Machine-learning estimates, not calculations

Formula & Functional & Work of separation [J/m²] \\
\hline
Pm-3m NbO(110) on Im-3m Cr(100) & estimated r2SCAN+rVV10 & 1.94 \\